The numbers that follow are not calculations or measurements: all are machine-learned estimates of what the specified method would give. Some random noise has been added.

For the relaxed separation work (lower of the values for leaving the impurity on the film or on the substrate) of Ru(0001) on GeO<sub>2</sub>(0001) (quartz structure) with a sheet density of 1.2e15 B atoms per cm² where the two meet (remark: this method failed a lab check: a work of adhesion's change between two substrates), ML-r²SCAN+rVV10 yields 1.6 J/m2.
At the ML-r2SCAN meta-GGA level, the work of adhesion (energy per area to part the interface into relaxed surfaces, leaving the impurity where the energy is lower) for Pd(001) deposited over 6.0 O atoms per square nanometre on ZnO(10-10) (wurtzite type) (remark: not checked against measurements) is 0.6 J/m2.
ML-r²SCAN+rVV10 | the TiN(001)/NiSi<sub>2</sub>(110) (fluorite type) boundary decorated with S at 1/2 monolayer coverage (remark: this method has passed no lab check, and failed one on pairs that react) | relaxed work of separation | about 1.48 J/m2
Based on ML-r²SCAN+rVV10, the film-substrate work of separation (including relaxation, with the impurity remaining on the surface where it is more stable) for the In(101)/YF<sub>3</sub>(111) (β-YF3 type) interface with H at a dose of 5.0e14 cm^-2 (remark: this method failed a lab check: a work of adhesion's change between two substrates) is estimated at 0.3 J/m2.
Evaluating the relaxed adhesion energy (work per area to split the interface, minimized over which surface keeps the impurity) for the TiN(001)/MoB(112) (α-MoB type) stack with 0.39 ML of S between the layers (remark: this method has passed no lab check, and failed one on pairs that react) with ML-r²SCAN+rVV10 gives 1.24 J/m2.
